These notes report only estimates from a machine-learned model of what the named methods would give, not calculations or measurements. Some random noise has been added.

The ML-estimated r2SCAN meta-GGA value of the impurity-modified work of separation for an overlayer of tin(100) on platinum silicide (111) with 4.5 atoms of Si per square nanometre at the buried interface (remark: not checked against measurements) is 0.9 J/m^2.
Next is a layer of nickel(111) on a substrate of polar orthorhombic hafnia-type zirconia(100) with 6.5 atoms/nm² of Ti sandwiched between them (remark: not checked against measurements), where ML-estimated r2SCAN meta-GGA puts the impurity-modified work of separation at about 2.4 J/m^2.
With exchange and correlation described by ML-estimated r2SCAN meta-GGA, the relaxed adhesion energy (work per area to split the interface, minimized over which surface keeps the impurity) for Sc-terminated scandium diboride (0001) coated with tin(100), with S at 5.4 atoms per nm² at the boundary (remark: not checked against measurements) is about 0.5 J/m^2.
[ML-estimated r2SCAN meta-GGA] The film-substrate work of separation (including relaxation, with the impurity remaining on the surface where it is more stable) for Al-terminated lithium aluminate (101) covered first with 9.6e14 H atoms per square centimetre and then with cobalt(0001) (remark: not checked against measurements) is 0.8 J/m^2.
The short answer is that the ML-estimated r2SCAN meta-GGA film-substrate work of separation (including relaxation, with the impurity remaining on the surface where it is more stable) for the palladium(001)-on-yttrium oxyfluoride (0001) interface carrying Cl at a dose of 1.0e15 cm^-2 (remark: not checked against measurements) is 0.0 J/m^2.
